Estimates, from a fitted model

ML-estimated band gap [eV]:
LaBiSSeO0.2N0.8: 0.76
CrCa3C3: 1.04
AlZn2AgTe4: 1.99
K1.25Bi5.075In2.175Pb3.5Se15: 0.61
ScTa3O9: 4.21
NbCs2KS4: 3.17
GaSb0.91Bi0.09 (F-43m): 0.46
CuS0.8Os0.2O4: 2.19
Cs2AgBi0.2Sb0.8Cl6: 2.68
Tl6ZnSI6: 2.30
LiCeTe2: 1.58
TiCoS0.3Sb0.7 (F-43m): 0.95
AgGaBa3Yb6Se14: 1.41
Li2ZrBr6 (Fm-3m): 3.59
BiFe(BO3)2: 2.28
Rb2Fe0.04Re0.96Cl6 (Fm-3m): 2.12
Al1.6Sb0.4Te3: 1.40
ZnTa2Ba3S9: 1.67
WLi3O4F: 5.17
MgN2O6: 4.66
osmium dichloride: 2.14
Ag0.05SnZn1.1Cu1.8S4.1: 1.47
Ir0.1675Rh0.5025S2: 1.31
Cs2SnI5.3Br0.7: 1.26
Cd0.1Mn0.9Te: 1.63
CdCs2GeSe4: 2.48
Ca2AsFO4: 5.91
ZrMnWO6: 2.46
K6Cu(TeO5)2: 2.46
OsSiSe: 1.17
Mn0.7Zn0.3GeN2: 2.64
PtBr2 (Cmc21): 1.89